Machine-learning estimates for materials that may not exist (not simulated directly):

CdMn3C2Se2S4 [I4/m, no. 87] by ML-r2SCAN → heat of formation -0.4 eV atom⁻¹
BiNi2AlO6 [Imma] by ML-r2SCAN+U+rVV10 → heat of formation -1.6 eV atom⁻¹
Zn5Yb [I4/mmm, no. 139] by ML-r2SCAN → heat of formation -0.3 eV atom⁻¹
TiSrTeO6 [P-31c, no. 163] by ML-r2SCAN → heat of formation -2.5 eV atom⁻¹
ordered Ba0.5Ca0.5LaInIrPt [Imm2, no. 44] by ML-r2SCAN → heat of formation -0.8 eV atom⁻¹
Pd2BaB2 [Fddd, no. 70] by ML-r2SCAN → heat of formation -0.4 eV atom⁻¹
Zn2SrTe3 [Imm2, no. 44] by ML-r2SCAN → heat of formation -0.9 eV atom⁻¹
BaLi6Hf3CdS3O20 [P-1] by ML-r2SCAN → heat of formation -2.5 eV atom⁻¹
Be3MgTe4 [P1, no. 1] by ML-r2SCAN+rVV10 → heat of formation -0.5 eV atom⁻¹
Zr2RuCoSi2 [Pmc21] by ML-r2SCAN → heat of formation -0.9 eV atom⁻¹
Sr2PdAu2 [C2/m] by ML-r2SCAN → heat of formation -0.7 eV atom⁻¹
CuFeCaAs2 [P3m1, no. 156] by ML-r2SCAN → heat of formation -0.6 eV atom⁻¹
Lu12Ta3WO28 [P1] by ML-r2SCANh → heat of formation -3.6 eV atom⁻¹
In2Ga2GeSe4 [I-4] by ML-r2SCAN+rVV10 → heat of formation -0.6 eV atom⁻¹
BiPO4 [P3121] by ML-r2SCAN → heat of formation -2.1 eV atom⁻¹
Ag4ZnIr3Ba2 [P-4m2, no. 115] by ML-r2SCAN → heat of formation 0.0 eV atom⁻¹